1. MnN₂ [Pnma], N vacancy migration, ion charge: -2, path: the easiest: ML-HSE06 on a learned potential's paths migration barrier 1.1 eV
2. PZT 50/50 [I4mm], Pb vacancy migration, ion charge: 2, path: the easiest: ML-HSE06 on a learned potential's paths migration barrier 2.6 eV
3. NbVPt₂ [P4/mmm], interstitial vanadium diffusion, path: the easiest: ML-r2SCAN on a learned potential's paths migration barrier 0.7 eV
4. Li2Ni3AlO6 [C2], Al migration by the vacancy mechanism, charge: 2, path: the easiest: ML-r2SCAN+U on a learned potential's paths migration barrier 2.0 eV
5. strontium selenide [Fm-3m], Se vacancy migration, ion charge: -2, path: the easiest: ML-r2SCAN+rVV10 on a learned potential's paths migration barrier 1.8 eV
6. TiV₂AlC₂ [P6₃/mmc], Al vacancy migration, path: the easiest: ML-r2SCAN on a learned potential's paths migration barrier 0.8 eV
7. LaYAg₄Bi₂S₈ [C2/c], Bi vacancy migration, ion charge: 2, path: the easiest: ML-r2SCAN+rVV10 on a learned potential's paths migration barrier 1.4 eV
8. Nb₃C₄ [Pnma], C vacancy migration, ion charge: -3, path: the easiest: ML-r2SCAN on a learned potential's paths migration barrier 1.7 eV